Approximate values from a learned model for known or invented materials

According to ML-RPBE, the (10-17) surface of Sc4Zn [R-3m] has a RPBE adsorption energy of S of -3.8 eV.
According to ML-RPBE, the (001) surface of ScTi2O4 [C2/m] has a *OH adsorption energy ΔE from RPBE of -1.8 eV.
At the ML-RPBE level, BaSrP2PtAu(001) [#10] shows a RPBE adsorption energy of H of 0.0 eV.
At the ML-r2SCAN meta-GGA level, Y6TiNb3B6Ru15(211) [#127] shows an E_ads(H) from r2SCAN of -1.2 eV.
According to ML-r2SCAN meta-GGA, pyrochlore Tm2Ti2O7(111) has an E_ads(Cl) from r2SCAN of -0.4 eV.
At the ML-r2SCAN meta-GGA level, Mn4In3Ge(110) [#139] shows a ΔE_ads(H2O) at the r²SCAN level of -0.4 eV.
At the ML model of the study of adsorption in HSE06+D4 (starting from r2SCAN's structures) level, Cs2GeTe4(101) [#62] shows an E_ads of HCOO (HSE06+D4) of -0.7 eV.
At the ML-RPBE level, SrPd5(11-20) [#191] shows a RPBE adsorption energy of H of -0.6 eV.